Throughout this document, values are a machine-learned model's estimates of what the named functional would produce, not calculations or measurements. Some random noise has been added.

Result for an interstitial tungsten atom sitting between the SrSi (relaxed from COD 1538529) film and the Si(110) surface (remark: an idealized interface), ML-estimated DFT (r2SCAN) level, best-site segregation energy (interface minus semiconductor interior): -1.2 eV.
As for Al on Ge's site next to Nb on Ge's site in diamond-cubic Ge (Fd-3m), the pairing energy (energy cost of separating the pair) for neutral pair from neutral constituents with ML-estimated hybrid DFT (HSE06) comes out at about 0.5 eV.
Question: For a film of Ru(0001) on rutile-type RuO₂(101) with chlorine impurities at 8.2e14 cm⁻² at the interface (remark: this method has passed no lab check, and failed one on pairs that react), what is the relaxed separation work (lower of the values for leaving the impurity on the film or on the substrate) in ML-estimated r2SCAN+rVV10? Answer: 0.46 J m-2.
Next is rock salt-type KCl(110) coated with Cr(110), with boron impurities at 2.7e14 cm⁻² at the boundary (remark: not checked against measurements), where ML-estimated DFT (r2SCAN) puts the relaxed work of separation (impurity left on the energetically preferred surface) at about 0.26 J m-2.
In ML-estimated hybrid DFT (HSE06), the binding energy Eb (energy released on pairing) for neutral pair from neutral constituents associated with Zn on La's site next to interstitial Zr in hexagonal La2O3 (P-3m1) is about 5.6 eV.
For a Sc–vacancy defect pair (Sc(i)–V(N)) in h-BN (P63/mmc, hexagonal), we find the ML-estimated hybrid DFT (HSE06) complex binding energy for neutral defects (positive if bound) to be about 3.0 eV.
The ML-estimated hybrid DFT (HSE06) functional places the neutral-pair binding energy (positive when the pair is more stable than its separate neutral parts) for the nearest-neighbour configuration of a single scandium atom replacing Te and one zirconium atom in place of a host Te atom in 1L MoTe₂ at 0.59 eV.
With the ML-estimated hybrid DFT (HSE06) functional, the binding energy (positive if they attract) (between neutral defects) for copper at an interstitial site neighboring sodium at an interstitial site in zinc-blende Si0.5Ge0.5 (alloy with ordered site occupancy) works out to 0.8 eV.
The ML-estimated hybrid DFT (HSE06) prediction for the complex binding energy (neutral pair from neutral constituents, energy released on pairing) of a complex of a bromine substitutional on selenium and the lithium interstitial in 2H-WSe₂ (P6₃/mmc) is 0.6 eV.
With ML-estimated DFT (r2SCAN), the interfacial segregation energy (energy at the preferred interface site, taking the semiconductor interior as zero) for NbAu₂ on Si(111) with selenium on the Si sublattice at the interface (remark: an idealized interface) is -1.2 eV.
ML-estimated DFT (r2SCAN) | TiCu₂Al (relaxed from COD 1541231) on Si(110) with one arsenic atom in place of a host Si atom at the interface (remark: an idealized interface) | best-site segregation energy (interface minus semiconductor interior) | about -1.0 eV
The ML-estimated DFT (r2SCAN) number for the segregation energy per dopant atom of selenium occupying one Ge site at the interface of a-HfO₂ on Ge(001) (remark: an idealized interface; a learned potential made the glass) is -1.1 eV.
Based on ML-estimated DFT (r2SCAN), the interface segregation energy (lowest-energy interface site minus semiconductor bulk site) for the Nb₃Ga₂/SiGe(110) interface with a single nitrogen interstitial (remark: an idealized interface) is estimated at -2.5 eV.
Note that the ML-estimated hybrid DFT (HSE06) total neutral-cluster binding energy for a vacancy decorated with two P and one Zn on adjacent substitutional sites in diamond-cubic Ge (Fd-3m) is 3.6 eV.
Within the ML-estimated r2SCAN+rVV10 approximation, the interfacial work of separation (both surfaces relaxed, impurity retained by the one that binds it more strongly) for the Rh(001)/rutile-type SnO₂(110) interface with chlorine impurities at 2.3e14 cm⁻² (remark: this method failed a lab check: a work of adhesion's change between two substrates) takes the value 1.1 J m-2.
